Estimated by a model fitted to DFT

1. P6/mmm LaZn5(0001)/Pm-3m Cu3Au(110) interface: ML-predicted r²SCAN+rVV10 work of separation 2.9 J/m²
2. P6/mmm YGa2(0001) on I4/mmm NbGa3(112): ML-predicted r²SCAN+rVV10 work of separation 2.6 J/m²
3. Fd-3m ZrMo2(100)/R-3 BaSnF6(10-10) interface: ML-predicted r²SCAN+rVV10 (remark: this method failed a lab check: work of separation) work of separation 2.1 J/m²
4. Pm-3m ErMg(111) on Cmcm TlI(010): ML-predicted r²SCAN+rVV10 (remark: this method failed a lab check: work of separation) work of separation 1.6 J/m²
5. P6_322 Ni3N(10-11)/P2_1/m MoTe2(001) interface: ML-predicted r²SCAN+rVV10 work of separation 1.8 J/m²
6. Cmcm NbB(001)/P4_12_12 SiO2(101) interface: ML-predicted r²SCAN+rVV10 (remark: this method failed a lab check: work of separation) work of separation 2.5 J/m²
7. I4/mmm TiH2(101)/Fm-3m LaMg3(110) interface: ML-predicted r²SCAN+rVV10 work of separation 1.7 J/m²
8. Pm-3m TbZn(111)/I-4 Ni3P(101) interface: ML-predicted r²SCAN+rVV10 work of separation 3.5 J/m²
9. P6/mmm LaGa2(10-12)/C2/m CuAl(11-2) interface: ML-predicted r²SCAN+rVV10 work of separation 2.3 J/m²
10. K(110) deposited on CoSi2(111): ML-predicted r²SCAN+rVV10 (remark: this method has passed no lab check, and failed one on pairs that react) work of separation 1.3 J/m²
11. Fm-3m Rh(111)/P2/c YTaO4(010) interface: ML-predicted r²SCAN+rVV10 (remark: this method failed a lab check: work of separation) work of separation 1 J/m²
12. Pm-3m CoAl(110) on P63/mmc NbSe2(0001): ML-predicted r²SCAN+rVV10 work of separation 1.5 J/m²
13. Pm-3m TiRe(110)/Cmcm YSi(001) interface: ML-predicted r²SCAN+rVV10 work of separation 3.1 J/m²
14. Pnma HfSi(001) on I4/mmm NbGa3(101): ML-predicted r²SCAN+rVV10 work of separation 2.8 J/m²
15. P4_2/mnm Ti2N(111)/P4/nmm HfSiS(001) interface: ML-predicted r²SCAN+rVV10 work of separation 2.2 J/m²
16. R-3c LaAlO3(10-14)/P2/c InNbO4(110) interface: ML-predicted r²SCAN+rVV10 work of separation 2.1 J/m²